Surrogate-model predictions

Calculations on Zr(0001) on LaScO3(010) (orthorhombic perovskite structure) with ML-predicted r²SCAN+rVV10 (remark: this method failed a lab check: a work of adhesion's change between two substrates) yield an ideal work of separation of 2.16 J m-2.

With ML-predicted r²SCAN+rVV10, we obtain for tetragonal CaMoO4(101)/tetragonal RbAlF4(100) an ideal work of separation of 0.77 J m-2.

Calculations on hexagonal LiO(11-20)/chalcopyrite-type CuPN2(101) with ML-predicted r²SCAN+rVV10 yield an ideal work of separation of 1.41 J m-2.

With ML-predicted r²SCAN+rVV10, we obtain for P4/mmm TaRu(110) on Fm-3m LaMg3(111) an ideal work of separation of 2.72 J m-2.

With ML-predicted r²SCAN+rVV10, we obtain for I4/mmm Ca4P2O(001) on Fm-3m LiH(100) an ideal work of separation of 0.44 J m-2.

With ML-predicted r²SCAN+rVV10, we obtain for Cmcm Fe3Al2Si4(010) on Fm-3m Mg2Si(110) (remark: this method failed a lab check: work of separation) an ideal work of separation of 1.9 J m-2.

Calculations on I4/mmm Cs2HgO2(001) on Pa-3 PtAs2(100) with ML-predicted r²SCAN+rVV10 yield an ideal work of separation of 0.38 J m-2.

Calculations on fcc Rh(110)/orthorhombic Y4C5(010) with ML-predicted r²SCAN+rVV10 yield an ideal work of separation of 4.71 J m-2.

With ML-predicted r²SCAN+rVV10, we obtain for I4/mmm HfH2(101) on Pnma Sr2Sn(100) (remark: this method failed a lab check: work of separation) an ideal work of separation of 0.75 J m-2.

Calculations on rhombohedral RbDyO2(10-14)/zinc-blende ZnTe(110) with ML-predicted r²SCAN+rVV10 yield an ideal work of separation of 0.49 J m-2.

With ML-predicted r²SCAN+rVV10, we obtain for bcc Ta(100)/half-Heusler LiAlSi(110) (remark: this method failed a lab check: work of separation) an ideal work of separation of 3.22 J m-2.

With ML-predicted r²SCAN+rVV10, we obtain for trigonal Ta2C(0001)/monoclinic SrAl4O7(100) (remark: this method failed a lab check: work of separation) an ideal work of separation of 1.84 J m-2.